Properties predicted by machine learning for materials that may not exist (not first-principles results).

[ML-r2SCAN+rVV10 with HSE06 band edges] Sr-terminated SrZrO3(101) (orthorhombic perovskite type)/La(111) interface: electron injection barrier = 0.75 eV
[ML-r2SCAN+rVV10 with HSE06 band edges] Zr-terminated CaZrO3(010) (orthorhombic perovskite type)/Ca(111) interface: electron injection barrier = 0.77 eV
[ML-r2SCAN+rVV10 with HSE06 band edges] ZnAl2O4(001) (spinel type)/Bi(0001) interface: electron injection barrier = 2.68 eV
[ML-r2SCAN+rVV10 with HSE06 band edges] Al2SiO5(001) (andalusite type)/Cd(0001) interface: electron injection barrier = 3.21 eV